Estimated by a model fitted to DFT

Task: estimate the estimated r²SCAN+rVV10 result for tetragonal ZrSiSe(001) on top of pyrochlore Bi2Ir2O7(110).
Answer: work of separation 1.23 J/m^2

Task: estimate the estimated r²SCAN+rVV10 result for Pm-3m HfIr3(110) on P63mc ZnO(11-20) (remark: this method failed a lab check: work of separation).
Answer: work of separation 2.9 J/m^2

Q: What does estimated r²SCAN+rVV10 give for Im-3m Fe(110) on Pmn21 WTe2(001)?
A: The work of separation is 1.54 J/m^2.

Task: estimate the estimated r²SCAN+rVV10 result for tetragonal Sn(100) on top of orthorhombic BeSiN2(100) (remark: this method failed a lab check: work of separation).
Answer: work of separation 1.51 J/m^2